# A fitted model's guesses (not calculations)

When Sn replacing Sb (SnSb) in cubic indium antimonide (space group F-43m, no. 216) is calculated with ML-r²SCAN+rVV10 with HSE06 band edges (remark: further charges may be stable), the acceptor ionization energy (-/0) is 0.02 eV. When the Mg vacancy (VMg) in tetragonal ordered Zn0.75Mg0.25Te (space group I-42m, no. 121) is calculated with ML-r²SCAN+rVV10 with HSE06 band edges (remark: further charges may be stable), the acceptor ionization energy (-/0) is 0.44 eV. We ran ML-DFT-r2SCAN on Sn replacing N (SnN) in hexagonal aluminum nitride (space group P63mc, no. 186) (remark: further charges may be stable) and found that its acceptor ionization energy (-/0) is 3.21 eV. When a F interstitial (F(i)) in orthorhombic F4 Sr1 Zn1 (space group Cmc21, no. 36) is calculated with ML-DFT-HSE06 (remark: further charges may be stable), the acceptor ionization energy (-/0) is 1.22 eV. We ran ML-DD-RSH-CAM on S replacing Cd (SCd) in monoclinic Cd2 Mo1 O7 Te1 (space group P21, no. 4) (remark: further charges may be stable) and found that its acceptor ionization energy (-/0) is 4.54 eV. When Mg replacing Sc (MgSc) in monoclinic In3 Sc2 Se6 Y1 (space group C2/m, no. 12) is calculated with ML-DFT-HSE06 (remark: further charges may be stable), the acceptor ionization energy (-/0) is 0.00 eV. When Li replacing Cd (LiCd) in orthorhombic As1 Cd1 P1 Si1 (space group I212121, no. 24) is calculated with ML-r²SCAN with HSE06 band edges (remark: further charges may be stable), the acceptor ionization energy (-/0) is 0.01 eV. We ran ML-r²SCAN+rVV10 with HSE06 band edges on Se on K's site in KBa4GeSe4 (space group P-42m) (remark: further charges may be stable) and found that its acceptor ionization energy (-/0) is 0.57 eV.